Surrogate-model predictions

| compound | method | interface separation energy [J m-2] |
|---|---|---|
| NdSe(100) (Fm-3m) grown on Sb(01-15) (R-3m) | ML-predicted r²SCAN+rVV10 | 0.97 |
| RhTe(10-10) (P6$_{3}$/mmc) grown on MoO$_{2}$(010) (P2$_{1}$/c) | ML-predicted r²SCAN+rVV10 | 0.38 |